Estimated by a model fitted to DFT

- polar orthorhombic HfO2 (Pca21, #29), (Si_O–Lu_Hf) defect complex: estimated HSE06 hybrid DFT pair binding energy for EF at the CBM (energy released on pairing) -0.34 eV